| Compound | Space group | System | Functional | Remark | Result |
|---|---|---|---|---|---|
| MgTiCu₂ | P4/mmm | (101) surface plane | ML-DFT-r2SCAN | - | work function 3.78 eV |
| Cu4W3MoO16 | P1 | (01-1) surface | ML-r2SCAN+U | - | valence band maximum below the vacuum level 7.66 eV |
| Sr₂MgIr₂ | Immm | Mg vacancy hopping, path: the easiest | ML-r2SCAN on a learned potential's paths | - | E_mig 1.29 eV |
| Ag₂Ir₅Be₂Al | P4/mbm | - | ML-r2SCAN, quasi-harmonic to first order | - | mean linear thermal expansion coefficient at room temperature from r2SCAN 8.9 ppm/°C |
| Tb₃Zr₂TaSn₄O₁₉ | C222₁ | at a temperature of 300 K | ML-DFT-r2SCAN | - | κ_lat without phonon-isotope scattering 2.72 W m⁻¹ K⁻¹ |
| SiO₂(100) (P4₁2₁2) with a triclinic Te₃SeO₈(001) overlayer, coincidence cell 2 | - | - | ML-r2SCAN+rVV10 with HSE06 band edges | - | valence-band offset (film minus the substrate) 1.79 eV |
| LuBi₃O₆ | R3̄ | Br incorporated on the O sublattice, in the growth regime where the defect forms most readily | ML-r2SCAN with HSE06 band edges | further charges may be stable | formation energy with the Fermi level at midgap 1.75 eV |
| junction between Si₁₋ₓGeₓ (x = 0.40625) and AlAs₁₋ₓSbₓ (x = 0.125) grown on Si₀.₇₅Ge₀.₂₅(110) | - | - | ML-HSE06 + spin-orbit coupling | this method failed a lab check | valence-band offset (first layer minus the second layer) 0.25 eV |
| amorphous Sn-Ga-Al-Zn-O (cation ratio Sn:Ga:Al:Zn = 48:38:9:5) | - | - | ML-r2SCAN+rVV10 | a learned potential made the glass | ΔE_form -1.94 eV/atom |
| 1L-PdSe₂ on a CoSi₂(111) electrode | - | - | ML-r2SCAN+rVV10 | - | work of separation without relaxation 2.07 J/m² |
| Ta3Sb on AlGaN2(000-1) | - | - | ML-r2SCAN with HSE06 band edges | this method failed a lab check | n-type Schottky barrier height 1.64 eV |
| monolayer WSSe (Se side down) on TiTe2 | - | - | ML-r2SCAN+rVV10 | - | work of separation without relaxation 0.28 J/m² |